# Properties predicted by machine learning

| Formula | Theory | Remark | Electron barrier [eV] |
|---|---|---|---|
| 1L-SnS₂ on a PtTe₂ electrode | ML-r2SCAN+rVV10 with HSE06 band edges | this method failed a lab check | 0.2 |
| 1L-GeS on a ZrC(100) electrode | ML-r2SCAN+rVV10 with HSE06 band edges | this method failed a lab check | 1.2 |
| 1L-MoS₂ on a NbC(100) electrode | ML-r2SCAN+rVV10 with HSE06 band edges | this method failed a lab check | 0.2 |
| monolayer PdSe2 on PdBi2 | ML-r2SCAN+rVV10 with HSE06 band edges | this method failed a lab check | 0.6 |